About these data: all values are estimated by a machine-learned model of the named method and are neither calculated nor measured. Some random noise has been added.

Turning to an interstitial chromium atom at the interface that silicon(111) forms with tin (remark: an idealized interface), the ML-predicted r2SCAN segregation energy (final minus initial energy as the dopant leaves the semiconductor interior for the best interface site) amounts to -1.0 eV.
For the palladium monosilicide (MnP type)/SiGe(110) interface with interstitial vanadium (remark: an idealized interface), the bulk-to-interface segregation energy at the ML-predicted r2SCAN level of theory is -2.0 eV.
The short answer is that the ML-predicted r2SCAN segregation energy per dopant atom for an interface between palladium monosilicide (MnP type) and germanium(111) containing a single tin atom replacing Ge (remark: an idealized interface) is -0.41 eV.
System: boron substituting for Si at the buried interface of Ni3Sn4 (relaxed from COD 2106093)-covered silicon(100) (remark: an idealized interface); functional: ML-predicted r2SCAN; interfacial dopant segregation energy: about -0.13 eV.
If you need the segregation energy (best interface site versus semiconductor bulk, negative values favour pile-up) for aluminum on the Ge sublattice at the junction of titanium and germanium(100) (remark: an idealized interface), ML-predicted r2SCAN gives about -0.9 eV.
Note on the Cu_i defect where silver meets germanium(100) (remark: an idealized interface): interfacial dopant segregation energy with ML-predicted r2SCAN is -1.5 eV.
We consider phosphorus occupying one Si site at the boundary between silicon(111) and a film of ScNiSi (remark: an idealized interface), for which the ML-predicted r2SCAN interface segregation energy (referenced to the dopant inside the semiconductor, negative if the best interface site attracts it) is about -2.0 eV.
The interface segregation energy (referenced to the dopant inside the semiconductor, negative if the best interface site attracts it) that ML-predicted r2SCAN assigns to lutetium on silicon(110) with one phosphorus atom in place of a host Si atom at the interface (remark: an idealized interface) is -1.6 eV.
Note that the ML-predicted r2SCAN bulk-to-interface transfer energy (dopant energy at the best interface site minus that in the semiconductor) for one zirconium atom in an interstitial position at an interface site in the nickel germanide/silicon(100) stack (remark: an idealized interface) is -2.6 eV.
Here the dopant segregation energy (positive if the dopant prefers the semiconductor interior to every interface site) for an interface between Yb3Si5 and SiGe(100) containing one arsenic atom in place of a host Si atom (remark: an idealized interface) is given by ML-predicted r2SCAN as -1.48 eV.
The energy of segregation (dopant at the optimal interface site minus dopant in the semiconductor) that ML-predicted r2SCAN assigns to an extra palladium atom between lattice sites sitting between the amorphous Y0.8Sr0.2O1.4 film and the silicon(100) surface (remark: an idealized interface; a learned potential made the glass) is about 0.0 eV.
With exchange and correlation described by ML-predicted r2SCAN, the segregation energy for germanium on the Si sublattice placed at the amorphous ErLaO3-on-silicon(100) interface (remark: an idealized interface; a learned potential made the glass) is -0.1 eV.
In the case of a single lithium interstitial placed at the palladium-on-silicon(111) interface (remark: an idealized interface), the segregation energy (minimum dopant energy over interface sites minus its energy within the semiconductor) from ML-predicted r2SCAN is -0.4 eV.
